Within ML-HSE06 + spin-orbit coupling, the junction between CdTe and CdS1−xTex (x = 0.9375), strained to In0.5625Ga0.4375As (001) is found to have a predicted Eg(CdTe) of 0.95 eV. the junction between InAs1−xPx (x = 0.9375) and Hg0.625Zn0.0625Cd0.3125Se, strained to InAs (001) was studied in ML-HSE06 + spin-orbit coupling, where its predicted Eg(InAs0.0625P0.9375) equals 0.95 eV. the junction between In0.0625Al0.875Ga0.0625N and AlxGa1−xN (x = 0.875), strained to GaN (0001) was studied in ML-HSE06 + spin-orbit coupling, where its predicted Eg(In0.0625Al0.875Ga0.0625N) equals 4.65 eV. Within ML-HSE06 + spin-orbit coupling, the junction between In0.25Al0.5625Ga0.1875As0.5Sb0.5 and AlAs1−xPx (x = 0.0625), strained to GaSb (001) is found to have a predicted Eg(In0.25Al0.5625Ga0.1875As0.5Sb0.5) of 1.07 eV. the junction between In0.0625Al0.4375Ga0.5P and InxGa1−xP (x = 0.375), strained to GaAs (001) was studied in ML-HSE06 + spin-orbit coupling, where its predicted Eg(In0.0625Al0.4375Ga0.5P) equals 1.84 eV. Within ML-HSE06 + spin-orbit coupling, Cd0.25Mg0.75Se0.75Te0.25/GaSb on GaSb(001) is found to have a predicted Eg(Cd0.25Mg0.75Se0.75Te0.25) of 2.44 eV. the junction between In0.75Ga0.25As0.8125Sb0.1875 and MgSe1−xTex (x = 0.125), strained to AlSb (001) was studied in ML-HSE06 + spin-orbit coupling, where its predicted Eg(In0.75Ga0.25As0.8125Sb0.1875) equals 0.119 eV. Within ML-HSE06 + spin-orbit coupling, In0.8125Ga0.1875As/MgS0.4375Se0.5625 on InP(110) is found to have a predicted Eg(In0.8125Ga0.1875As) of 0.442 eV.